Estimates from a network trained on simulations for real and hypothetical materials (not first-principles results).

When AlFe28Ge2W [Cmmm] is calculated with ML-optB86b-vdW, the ΔE_f is 0.00 eV/atom.
When CeRhAuSi [Cmcm] is calculated with ML-r2SCAN, the ΔE_f is -0.93 eV/atom.
We ran ML-r2SCAN+rVV10 on Ni₂GeSb [Pmma] and found that its ΔE_f is -0.20 eV/atom.
We ran ML-r2SCAN on MgTaAl₂Pd₂₈ [P4/mmm] and found that its ΔE_f is -0.31 eV/atom.
When Y₃Ru₂Si₄ [C2/m] is calculated with ML-r2SCAN, the ΔE_f is -0.89 eV/atom.
When YAl(BO₃)₂ [R-3] is calculated with ML-r2SCAN+U, the ΔE_f is -3.25 eV/atom.
We ran ML-r2SCAN+rVV10 on BiCO₄ [Pm] and found that its ΔE_f is -1.35 eV/atom.
When WMoGaB₂ [Pmmn] is calculated with ML-r2SCAN, the ΔE_f is -0.30 eV/atom.
When Sc₂Zr₃Y₃ [C2/m] is calculated with ML-r2SCAN, the ΔE_f is 0.07 eV/atom.
We ran ML-r2SCAN+rVV10 on LiCe₃Sn₁₆Pd₄ [P4mm] and found that its ΔE_f is -0.44 eV/atom.
When NaInGeSe₄ [I-4] is calculated with ML-r2SCAN+rVV10, the ΔE_f is -0.69 eV/atom.
We ran ML-r2SCAN+D4 on Bi₂TeSe₂ [P-1] and found that its ΔE_f is -0.32 eV/atom.
When C15H12MoN2O6 [P-1] is calculated with ML-r2SCAN+rVV10, the ΔE_f is -0.37 eV/atom.
We ran ML-r2SCAN on Mg₂Pt₃Zn₂ [P4mm] and found that its ΔE_f is -0.69 eV/atom.
We ran ML-r2SCAN on Zr₂GeAlAsTe [P4/nmm] and found that its ΔE_f is -0.89 eV/atom.
We ran ML-r2SCAN on Al₇Mg₆ [Pbam] and found that its ΔE_f is 0.03 eV/atom.